Learned estimates of DFT results:

Task: estimate the ML-r2SCAN+rVV10 result for amorphous B36Si34Hf30 oxide (remark: a learned potential made the glass).
Answer: modulus of elasticity in tension 65 GPa

Q: What does ML-r2SCAN+rVV10 with HSE06 band edges give for cubic Mg₂Sn (111) grown on rhombohedral perovskite PrAlO₃ (11-20) (remark: 4f levels left out)?
A: The E_v(Mg₂Sn) - E_v(PrAlO₃) is 4.7 eV.

Q: What does ML-r2SCAN give for the (150) La₂Mo₂O₇ surface (Cmc2₁, orthorhombic)?
A: The ionization potential is 3.8 eV.

Q: What does ML-HSE06 with spin–orbit coupling give for the junction between Hg₀.₀₆₂₅Cd₀.₃₇₅Mg₀.₅₆₂₅S and Cd₀.₄₃₇₅Mg₀.₅₆₂₅S₀.₈₇₅Te₀.₁₂₅, pseudomorphic on Ge(110) (remark: this method failed a lab check)?
A: The E_c(Cd₀.₄₃₇₅Mg₀.₅₆₂₅S₀.₈₇₅Te₀.₁₂₅) - E_c(Hg₀.₀₆₂₅Cd₀.₃₇₅Mg₀.₅₆₂₅S) is 0.1 eV.

Task: estimate the ML-r2SCAN result for the (110) surface of BaCu2O4 (I41/a) (from the bulk band edges).
Answer: ionization potential 5.1 eV

Q: What does ML-r2SCAN give for the (21-30) CaMgCdAs₂ surface (P3m1, trigonal) (from the bulk band edges)?
A: The ionization potential is 4.0 eV.

Q: What does ML-r2SCAN+U give for AcNdCu2O6 (Pc) (remark: 4f levels left out)?
A: The estimated band gap is 0.4 eV.

Task: estimate the ML-r2SCAN result for amorphous Al–Ge–Si–B–O (14.1 at.% Al, 10.1 at.% Ge, 9.7 at.% Si, 2.2 at.% B and 64 at.% O) (remark: a learned potential made the glass).
Answer: dielectric constant κ (static) 6.0

Task: estimate the ML-r2SCAN result for Pd₃Bi₄ (R-3m, rhombohedral).
Answer: ΔH_f -0.2 eV atom⁻¹

Task: estimate the ML-r2SCAN result for Sr₃Ni₄ (Immm, orthorhombic).
Answer: estimated band gap 0.0 eV

Task: estimate the ML-HSE06 with spin–orbit coupling result for the junction between In₀.₅₆₂₅Al₀.₀₆₂₅Ga₀.₃₇₅As and Al₀.₆₈₇₅In₀.₃₁₂₅As, pseudomorphic on AlAs(110) (remark: this method failed a lab check).
Answer: E_c(In₀.₃₁₂₅Al₀.₆₈₇₅As) - E_c(In₀.₅₆₂₅Al₀.₀₆₂₅Ga₀.₃₇₅As) 0.5 eV

Q: What does ML-r2SCAN give for the (001) surface of CaWO3 (P-1) (from the bulk band edges)?
A: The ionization potential is 3.1 eV.